Predictions of a model fitted to DFT for possibly hypothetical materials (not first-principles results)

Calculations on the Fe2B (001)/CuBSe2 (110) interface with ML-r2SCAN+rVV10 with HSE06 band edges (remark: this method failed a lab check) yield an n-SBH of 1.4 eV.